Surrogate-model predictions

{"formula": "I4/mmm MoSi2(001) on I4/mcm CuAl2(110)", "xc": "surrogate r²SCAN+rVV10", "work of separation [J m⁻²]": 2.28}
{"formula": "Fddd TiGe2(010)/P-3m1 NiTe2(0001)", "xc": "surrogate r²SCAN+rVV10", "work of separation [J m⁻²]": 0.95}
{"formula": "Pnma PdGe(011)/R-3m Sr2NI(0001)", "xc": "surrogate r²SCAN+rVV10", "remark": "this method failed a lab check: work of separation", "work of separation [J m⁻²]": 0.31}
{"formula": "Fm-3m Al(110)/P4_2/mnm MoO2(100)", "xc": "surrogate r²SCAN+rVV10", "work of separation [J m⁻²]": 1.86}
{"formula": "Cmce CoGe2(201)/Fm-3m Al(110)", "xc": "surrogate r²SCAN+rVV10", "work of separation [J m⁻²]": 2.37}
{"formula": "P6_3/mmc Ti2AlC(0001)/P4/mbm Mo3B2(100)", "xc": "surrogate r²SCAN+rVV10", "work of separation [J m⁻²]": 4.9}
{"formula": "Fm-3m Ar(100)/C2/c GdNbO4(110)", "xc": "surrogate r²SCAN+rVV10", "work of separation [J m⁻²]": 0.16}
{"formula": "Pbam Ru5Si3(110)/I4_1/amd Mg2NF(101)", "xc": "surrogate r²SCAN+rVV10", "remark": "this method failed a lab check: work of separation", "work of separation [J m⁻²]": 1.64}
{"formula": "Pm-3m SrMg(110)/I4/mmm Pa(101)", "xc": "surrogate r²SCAN+rVV10", "work of separation [J m⁻²]": 1.81}
{"formula": "RuAl(110) on C-ended Ti3AlC(001) (antiperovskite structure)", "xc": "surrogate r²SCAN+rVV10", "remark": "this method has passed no lab check, and failed one on pairs that react", "work of separation [J m⁻²]": 4.12}
{"formula": "R-3m CuAlO2(01-12)/Cmcm BaZnOS(010)", "xc": "surrogate r²SCAN+rVV10", "work of separation [J m⁻²]": 0.93}
{"formula": "Pnma TiSi(001)/P6_3/mmc La(0001)", "xc": "surrogate r²SCAN+rVV10", "work of separation [J m⁻²]": 2.69}
{"formula": "P4/mbm Mo3B2(201)/R-3m Sr2NI(10-14)", "xc": "surrogate r²SCAN+rVV10", "remark": "this method failed a lab check: work of separation", "work of separation [J m⁻²]": 1.21}
{"formula": "Im-3m Nb(100) on Pm-3m MgPd(111)", "xc": "surrogate r²SCAN+rVV10", "work of separation [J m⁻²]": 3.48}
{"formula": "P2_13 CoSi(111)/P4_2/mnm Ti2N(210)", "xc": "surrogate r²SCAN+rVV10", "work of separation [J m⁻²]": 4.37}
{"formula": "P3121 Te(10-10) on P42/mnm ZnF2(101)", "xc": "surrogate r²SCAN+rVV10", "work of separation [J m⁻²]": 0.31}
{"formula": "R-3m RbLuSe2(10-14) on Fm-3m NaBr(110)", "xc": "surrogate r²SCAN+rVV10", "work of separation [J m⁻²]": 0.4}
{"formula": "P6/mmm YSi2(10-11)/Pbam Y4C5(100)", "xc": "surrogate r²SCAN+rVV10", "work of separation [J m⁻²]": 1.25}
{"formula": "P2_1/m TaS3(10-1)/I4/mmm HfH2(112)", "xc": "surrogate r²SCAN+rVV10", "work of separation [J m⁻²]": 2.25}
{"formula": "C2/m BaBiO3(10-1)/P-4m2 CdZnTe2(112) [zincblende (110)]", "xc": "surrogate r²SCAN+rVV10", "work of separation [J m⁻²]": 0.86}
{"formula": "Pnma Ni3B(010)/P4_2/mnm TaO2(100)", "xc": "surrogate r²SCAN+rVV10", "work of separation [J m⁻²]": 2.41}
{"formula": "Pnma NiSi(001) on P63/mmc Nb2AlC(0001)", "xc": "surrogate r²SCAN+rVV10", "work of separation [J m⁻²]": 4.41}
{"formula": "C2/m Ga2O3(100)/Ibam SiSe2(110)", "xc": "surrogate r²SCAN+rVV10", "work of separation [J m⁻²]": 0.25}
{"formula": "Pm-3n Nb3Ge(110) on P-3m1 Mg3Nb6O11(11-20)", "xc": "surrogate r²SCAN+rVV10", "remark": "this method failed a lab check: work of separation", "work of separation [J m⁻²]": 2.89}